Properties predicted by machine learning (not simulated directly)

Calculations on orthorhombic NbAu3Se2S2 in #35 with ML-DFT (r2SCAN) yield an elastic anisotropy (universal index) of 0.81. Calculations on orthorhombic Nb2HfO5 in #71 with ML-DFT (r2SCAN) yield a 450 nm reflectance of 24.2 %. With ML-DFT (r2SCAN), we obtain for SrRh3SiB in Cmcm a resistivity–mean free path product along the best axis of 27.0 ×10⁻¹⁶ Ω m². With ML-r²SCAN shifted to the HSE06 gap, we obtain for triclinic CaBiO3 in #2 a direct absorption edge (α = 1 μm⁻¹) of 2.39 eV. Calculations on rhombohedral Al7Ag2Ba3 in #166 with ML-DFT (r2SCAN) yield a reflection dip wavelength λ_dip of 499 nm. Calculations on tetragonal Ni4CaSiP2 in #123 with ML-DFT (r2SCAN) yield a 550 nm reflectance of 45.4 %. With ML-DFT (r2SCAN), we obtain for orthorhombic GaPd2Si in #59 a visible transmittance T_vis at a film thickness of 10 nm of 27.1 %. With ML-r²SCAN and r²SCAN+rVV10, we obtain for orthorhombic ZrBiAgS4 in #74 a normal-incidence reflectivity from ε_∞ of 0.254. With ML-r²SCAN+rVV10, we obtain for tetragonal TlBr6I in #113 a hole mass parallel to the c-axis of 2.78 m_0. With ML-r²SCAN shifted to the HSE06 gap, we obtain for orthorhombic Nb5KO13 in #57 a direct absorption edge (α = 1 μm⁻¹) of 4.38 eV. Calculations on LaAu4Pt2 in I4/mmm with ML-DFT (r2SCAN) yield a 650 nm reflectance of 58.4 %. With ML-r²SCAN+rVV10, we obtain for P63/mmc NiAs(10-10) on P42/mnm SnO2(101) an interfacial dipole of -0.75 eV. Calculations on monoclinic NiSe3 in #11 with ML-r²SCAN+rVV10 yield a phonon free energy at 50 K of 28.5 meV per atom. With ML-DFT (r2SCAN), we obtain for tetragonal BiPO4 in #88 a sum of IR intensities of 6791 km/mol. With ML-DFT (r2SCAN), we obtain for monoclinic PtSnSc2Sb2 in #6 a ρ_calc of 7.46 g/cm^3. Calculations on hexagonal Eu4GaGePd2 in #187 with ML-DFT (r2SCAN) yield an ε″(633 nm) of 12.7.